Rough figures, taken from calculations and perturbed at random.

The entry for Zn_Ge or Zn_Si at the Si<sub>0.5</sub>Ge<sub>0.5</sub>/Ge(001) heterointerface (sheet concentration of 1.55×10¹⁴ atoms/cm²) (remark: the alloy is an ordered stand-in) records the approximate r2SCAN meta-GGA segregation energy (from the interior of Ge) as about 0.04 eV.
At the approximate HSE06 hybrid DFT level, the binding energy (positive if they attract) (Fermi level at the host's own trapped electron's level) for the N–N complex (N<sub>O</sub>–N<sub>O</sub>) in zircon (ZrSiO<sub>4</sub>) is about -0.49 eV.
Question: For C on N's site next to a vacancy of Al in wurtzite AlN (P63mc) (remark: C_N–v_Al(+4) can rearrange into a lower defect; C_N–v_Al(+4) may not be converged; C_N–v_Al(+3) can rearrange into a lower defect; C_N–v_Al(+3) may not be converged; C_N–v_Al can rearrange into a lower defect), what is the transition level above valence band (+4/+3) in approximate HSE06 hybrid DFT? Answer: about 0.70 eV.
For a system consisting of P63/mmc MoSe2(0001) on P21/c Ba3As14(011), the approximate r2SCAN+rVV10 with HSE06 band edges conduction offset (film less substrate) is -0.2 eV.
Using approximate r2SCAN+rVV10 with HSE06 band edges, we find that the electron barrier from the lower sheet into the upper for ZrSeS on MoS2 is -0.56 eV.
With exchange and correlation described by approximate r2SCAN+rVV10 with HSE06 band edges, the conduction offset (film less substrate) for PtAs<sub>2</sub>(110) [Pa-3] on Ca<sub>3</sub>PN(110) [Pm-3m] is -1.31 eV.
Within the approximate HSE06 hybrid DFT approximation, the binding energy (positive if they attract) (between neutral defects) for the F–C complex (F<sub>i</sub>–C<sub>O</sub>) in quartz (SiO<sub>2</sub>) (No. 154) (remark: C_O–F_i can rearrange into a lower defect; F_i can rearrange into a lower defect) takes the value about 4.6 eV.
We consider the Sb–Nb complex (Sb<sub>Sn</sub>–Nb<sub>Sn</sub>) in rutile SnO<sub>2</sub> (No. 136), for which the approximate HSE06 hybrid DFT transition level below conduction band (+2/+1) is 0.23 eV.
The entry for Pca21 HfO2(100) on R-3c Fe2O3(10-11) records the approximate r2SCAN+rVV10 with HSE06 band edges valence offset (film less substrate) as -0.80 eV.
For the transition level below conduction band (+2/+1) for an oxygen–hafnium divacancy (V<sub>O</sub>–V<sub>Hf</sub>) in polar orthorhombic HfO<sub>2</sub> (No. 29) (remark: the host may rearrange around v_Hf–v_O(+2); a lower state of v_Hf–v_O(+2) may be missing; the host may rearrange around v_Hf–v_O(+1)), the approximate HSE06 hybrid DFT value is 4.6 eV.
The short answer is that the approximate r2SCAN meta-GGA free energy of segregation to grain boundaries for Re solute in Al at 550 K is about -0.51 eV.
For GaAs0.1875P0.8125/ZnS0.375Se0.625 on ZnS0.9375Te0.0625(110) (remark: this method failed a lab check: barrier for electrons), the electron barrier from the first layer into the second expected from approximate HSE06+SOC is about 0.23 eV.
For the segregation energy at the deepest site for Rh solute in Mo at 400 K, the approximate r2SCAN meta-GGA value is about -1.57 eV.
Approximate r2SCAN meta-GGA energy relative to the main interface site (in place of Si, in the fifth atomic layer of Si) for gallium occupying Ge or Si lattice sites at the interface of Si<sub>0.75</sub>Ge<sub>0.25</sub> on (110)-oriented silicon (sheet concentration of 1.19×10¹⁴ atoms/cm²) (remark: the alloy is an ordered stand-in): 0.12 eV.
